These calculated values have been blurred a little, so none is exact

Compound	Space group	Case	Functional	(2+/+) double donor level above the valence band [eV]
tetragonal HfSiO₄	I4₁/amd	complex of a phosphorus dopant on a silicon site and a boron dopant on a silicon site	approximate HSE06	0.46